Formula & Space group & Method & Remark & Result \\
\hline
Sr2As & I4/mmm & ML-r2SCAN meta-GGA & - & F$_{vib}$(1000 K) -523 meV atom⁻¹ \\
orthorhombic N$_{5}$Tc$_{4}$YZr$_{3}$ & No. 71 & ML-r2SCAN meta-GGA & - & DOS at the Fermi level 0.388 per eV per atom \\
rhombohedral B$_{2}$GeNiO$_{6}$ & No. 148 & ML-r2SCAN shifted to the HSE06 gap & - & absorption coefficient at 589 nm from direct transitions 0.0 per μm \\
tetragonal W$_{5}$Si$_{3}$ (110) on trigonal HfSe$_{2}$ (0001) & - & ML-r2SCAN+rVV10 with HSE06 band edges & this method failed a lab check & hole injection barrier 0.84 eV \\
rhombohedral BiO$_{3}$Rh & No. 161 & ML-r2SCAN meta-GGA & - & zero-point vibrational energy 59.0 meV atom⁻¹ \\
tetragonal platinous sulfide & No. 84 & ML-r2SCAN shifted to the HSE06 gap & - & Δn at 589 nm 0.42 \\
SiNCl & R-3m & ML-r2SCAN+rVV10 & - & Debye temperature from the mean phonon frequency 888 K \\
triclinic Cd$_{3}$F$_{10}$ & No. 2 & ML-r2SCAN+U shifted to the HSE06 gap & - & optical anisotropy Δn in the long-wavelength limit 0.64 \\